Output of a DFT surrogate for known or invented materials (not calculations)

Pd₈Ge in I4/mmm by ML-PBEsol -> room-temperature resistivity 14.0 micro-ohm cm
glassy SiO₂-SrO-Al₂O₃ (molar ratio 83.2:11.6:5.3) by ML-r2SCAN+rVV10 (remark: a learned potential made the glass) -> E-modulus 66 GPa